Output of a DFT surrogate for known or invented materials.

Calculations on SrS3O9 (space group Cc) with ML-r2SCAN+U and HSE06 yield a C11 of 34 GPa.
With ML-r2SCAN, we obtain for Sr4Ca4N (space group I4/mmm) a width of the photon-energy range with hyperbolic dispersion of 0.000 eV.